Surrogate-model predictions

polar orthorhombic HfO2 (Pca21), In on Hf's site next to Y on Hf's site by ML-HSE06 -> binding energy associated with In_Hf(0) + Y_Hf(0) → In_Hf–Y_Hf(0) 0.75 eV
m-ZrO2, Nb_Zr substitution next to an extra, interstitial Na atom by ML-HSE06 -> neutral binding energy 1.15 eV
3C-SiC, single N atom replacing Si directly beside Al at a site normally held by Si by ML-HSE06 -> reaction energy gain for Al_Si(-1) + N_Si(+1) → Al_Si–N_Si(0) 0.66 eV
HfZrO4 (Pc), complex of B on the Hf site and Br replacing an O atom, an ordered alloy by surrogate HSE06 -> binding energy, neutral complex from neutral partners 5.9 eV